Rough figures, taken from calculations and perturbed at random

Yttrium at a hafnium site paired with yttrium in place of one hafnium atom in polar orthorhombic HfO2 was studied in approximate HSE06, where its binding energy (Fermi level at mid-gap) equals -0.11 eV. A complex of Zn in place of one Al atom and interstitial Cu in alpha-Al2O3 (R-3c) was studied in approximate HSE06 (remark: Zn_Al–Cu_i can rearrange into a lower defect), where its +1/0 level relative to the VBM equals 3.03 eV. A nearest-neighbor pair of an oxygen vacancy and substitutional carbon on the silicon sublattice in α-quartz SiO2 was studied in approximate HSE06 (remark: C_Si–v_O(+2) may not be converged; C_Si–v_O(0) may not be converged; C_Si–v_O(0) has rearranged away from the named sites), where its +2/0 thermodynamic level (from VBM) equals 3.41 eV. The first-neighbour pair formed by Hf substituting for Ge and Hf substituting for Ge in α-quartz GeO2 (P3121) was studied in approximate HSE06, where its charge-neutral pair binding energy equals 0.03 eV. A vacant O site with Si at a site normally held by Y as its nearest neighbour in cubic Y2O3 was studied in approximate HSE06, where its thermodynamic +3/+2 level above the valence band equals 3.63 eV. Within approximate r2SCAN, the Zn_Ga–V_Ga complex carrying total charge -4 in GaN (wurtzite) (remark: The guest and the vacancy have formal charges of one sign, so they may repel, and be kept together only by the definition) is found to have a migration barrier (within the (0 0 1) plane) of 2.1 eV. A nearest-neighbor pair of Y substituting for Zr and Ga at a Hf site in HfZrO4 (Pc) (an ordered alloy) was studied in approximate HSE06 (remark: the host may rearrange around Ga_Hf–Y_Zr(+1)), where its +1/0 charge-state transition energy above the VBM equals 0.24 eV. La on Ca's site next to a vacancy of Ca in fluorite CaF2 was studied in approximate HSE06, where its binding energy (Fermi level at mid-gap) equals 1.12 eV. Substitutional Al on the Ti sublattice diffusing with a Ti vacancy carrying total charge -5 in TiO2 (rutile) was studied in approximate r2SCAN (remark: The guest and the vacancy have formal charges of one sign, so they may repel, and be kept together only by the definition), where its long-range migration barrier (in all three dimensions) equals 1.94 eV. Cu on the Ga sublattice in the first coordination shell of a single As atom replacing Ga in zinc-blende GaAs was studied in approximate HSE06, where its complex binding energy for total charge +1 equals 0.72 eV. Within approximate HSE06, one F atom in place of a host O atom and B on the Si sublattice on neighbouring sites in hafnon, HfSiO4 is found to have a binding energy of the pair in charge state +1 of 1.17 eV. A complex of substitutional lithium on the aluminum sublattice and a S_N substitution in wurtzite AlN (P63mc) was studied in approximate HSE06, where its equilibrium binding energy at mid-gap equals 1.95 eV.